None of the values below was calculated or measured; each is a machine-learned estimate of what the named method would yield. Some random noise has been added.

For the Eb (neutral defects, > 0 is attractive) for a vacancy of O next to interstitial Sc in α-quartz SiO2 (P3221), the ML-predicted hybrid DFT (HSE06) value is 2.76 eV.
The value we adopt for the ML-predicted hybrid DFT (HSE06) E_b (energy cost of separating the pair) for neutral pair from neutral constituents of a pair made of sulfur at an interstitial site and the oxygen self-interstitial (Sᵢ–Oᵢ) in cuprite (Cu₂O) is 0.95 eV.
For an interface between PdGe and Ge(100) containing the molybdenum interstitial (remark: an idealized interface), ML-predicted DFT (r2SCAN) gives the segregation energy per atom (most stable interface position minus a position inside the semiconductor) as -2.25 eV.
Checked the ML-predicted DFT (r2SCAN) interface segregation energy for Au2Ga (relaxed from COD 1510410) on Si(110) with a single magnesium atom replacing Si at the interface (remark: an idealized interface) and got about -2.38 eV.
For a system consisting of an extra hafnium atom between lattice sites at the interface of Si(111) with an overlayer of Sc5Si3 (remark: an idealized interface), the ML-predicted DFT (r2SCAN) minimum segregation energy (interface minus semiconductor interior, at the most favourable site) is -2.52 eV.
If you need the work of separation (relaxed separated slabs minus the joined interface, per unit area, with the impurity on its preferred side) for a layer of Pt(001) on a substrate of delafossite-structured PdCoO2(01-12) with sulfur impurities at 1.2e15 cm⁻² sandwiched between them (remark: this method has passed no lab check, and failed one on pairs that react), ML-predicted r2SCAN+rVV10 gives 1.0 J/m².
